Estimated by a model fitted to DFT

At the ML-estimated HSE level, the oxygen-copper pair (O_Si–Cu_i) in diamond cubic Si (space group #227) (remark: shallow levels aren't counted) shows an E(+1/0) - E_VBM of 0.58 eV.
According to ML-HSE, the iron-manganese pair (Fe_i–Mn_i) in baddeleyite-type HfO2 (remark: shallow levels aren't counted) has an E(+1/0) - E_VBM of 3.71 eV.
At the estimated HSE level, Ta on Si's site next to interstitial Be in HfSiO4 (space group I41/amd) shows an association energy (positive = bound) for E_F at the CBM of 0.71 eV.
According to ML-predicted HSE, the gallium-sulfur pair (GaSi–SN) in β-Si3N4 has an association energy (positive = bound) for E_F at the VBM of 0.62 eV.